Estimates for ideal, clean interfaces

* Fm-3m Cu(100) on Pna21 ZnSiN2(100): surrogate r2SCAN+rVV10 (remark: this method failed a lab check: work of separation) ideal work of separation (W<sub>sep</sub>) 2.12 J m-2
* Fm-3m CaF2(111) on Fm-3m NaF(100): surrogate r2SCAN+rVV10 ideal work of separation (W<sub>sep</sub>) 0.44 J m-2
* In(101) on an IrAs<sub>3</sub>(100) substrate: surrogate r2SCAN+rVV10 (remark: this method failed a lab check: work of separation) ideal work of separation (W<sub>sep</sub>) 1.52 J m-2
* Ag(001) in contact with zinc blende-type BN(110): surrogate r2SCAN+rVV10 (remark: this method failed its lab check) separation work 0.97 J m-2